| Formula | Functional | Remark | Hole barrier [eV] |
|---|---|---|---|
| Yb3Ge5/Si(100) metal-semiconductor junction, with interfacial Y | ML-r2SCAN with HSE06 band edges | this method failed a lab check | 0.90 |